To the reader: each result here is what a machine-learned model estimates the named functional would give, not a calculation or measurement. Some random noise has been added.

Q: What is the ML-estimated r2SCAN segregation energy (best interface site versus semiconductor bulk, negative values favour pile-up) for As on the Si sublattice at the interface that SiGe(110) forms with NiGa (remark: an idealized interface)? A: -0.9 eV.
Note on C at a site normally held by Si at the interface between YGa6 and Si(001) (remark: an idealized interface): interface segregation energy with ML-estimated r2SCAN is -0.67 eV.
At the ML-estimated r2SCAN level, the interfacial segregation energy (energy at the preferred interface site, taking the semiconductor interior as zero) for Ga (α-gallium) on Si(111) with the Ru interstitial at the interface (remark: an idealized interface) is about -1.9 eV.
The segregation energy per dopant atom obtained with ML-estimated r2SCAN for P occupying one Ge site at the junction of Mo and Ge(110) (remark: an idealized interface) is -1.7 eV.
In ML-estimated r2SCAN, the segregation energy per dopant atom associated with the Au_i defect at the boundary between SiGe(110) and a film of HfIr3 (remark: an idealized interface) is -1.66 eV.
The ML-estimated r2SCAN result for the interface segregation energy (lowest-energy interface site minus semiconductor bulk site) of an interface between PdAs2 and Si(001) containing one N atom in place of a host Si atom (remark: an idealized interface) is -2.3 eV.
If you need the segregation energy (energy change on moving the dopant from inside the semiconductor to its most stable interface site) for one Co atom in an interstitial position at the interface between EuSi2 and Si(110) (remark: an idealized interface), ML-estimated r2SCAN gives -2.6 eV.
Within the ML-estimated r2SCAN approximation, the dopant segregation energy (positive if the dopant prefers the semiconductor interior to every interface site) for Te occupying one Si site located at the SiGe(001)/Os boundary (remark: an idealized interface) takes the value about -1.5 eV.
Going by ML-estimated r2SCAN, the best-site segregation energy (interface minus semiconductor interior) for an extra Nb atom between lattice sites at the interface of TiCu2Al on Si(110) (remark: an idealized interface) should be about -2.1 eV.
With ML-estimated r2SCAN, the segregation energy (best interface site versus semiconductor bulk, negative values favour pile-up) for interstitial Ag at the ScSi/Si(111) interface (remark: an idealized interface) is about -1.4 eV.
In the ML-estimated r2SCAN description of Mn at an interstitial site at the Si(111) face beneath a layer of Pt2Ga3 (relaxed from COD 7221119) (remark: an idealized interface), the minimum segregation energy (interface minus semiconductor interior, at the most favourable site) is -1.33 eV.
Within the ML-estimated r2SCAN approximation, the segregation energy (minimum dopant energy over interface sites minus its energy within the semiconductor) for a substitutional N atom at the interface of Si(001) with an overlayer of amorphous Zr0.9Al0.1O1.95 (remark: an idealized interface; a learned potential made the glass) takes the value -1.9 eV.
According to ML-estimated r2SCAN, the bulk-to-interface segregation energy for Se at a site normally held by Ge at the boundary between Ge(110) and a film of Ir2Si (remark: an idealized interface) equals -2.2 eV.
Note that the ML-estimated r2SCAN interface segregation energy (referenced to the dopant inside the semiconductor, negative if the best interface site attracts it) for the Al_i defect at the junction of Ni2Si and SiGe(110) (remark: an idealized interface) is -3.1 eV.
This section concerns the B-on-Ge substitution at an interface site in the ScPt3/Ge(001) stack (remark: an idealized interface), whose segregation energy (energy change on moving the dopant from inside the semiconductor to its most stable interface site) in ML-estimated r2SCAN is 0.05 eV.
With the ML-estimated r2SCAN functional, the bulk-to-interface transfer energy (dopant energy at the best interface site minus that in the semiconductor) for the Bi_Si substitutional defect where Ti5Si3 meets SiGe(001) (remark: an idealized interface) works out to -1.1 eV.
For reference, the ML-estimated r2SCAN segregation energy (final minus initial energy as the dopant leaves the semiconductor interior for the best interface site) for one In atom in place of a host Ge atom at the Ge(001) face beneath a layer of Zn (remark: an idealized interface) is -1.03 eV.
